formula & symmetry & theory & static dielectric constant \\
\hline
Pr2Ge2O7 & Fd-3m & ML-r²SCAN & 18.9 \\